Estimates for ideal, clean interfaces

cubic RuAl(100)/rhombohedral RbTmS2(10-14) by ML-r²SCAN+rVV10 (remark: this method failed a lab check: work of separation) => interfacial work of separation 2.08 J m⁻²
orthorhombic CrB(021)/zircon-type TbPO4(110) by ML-r²SCAN+rVV10 (remark: this method failed a lab check: work of separation) => interfacial work of separation 1.68 J m⁻²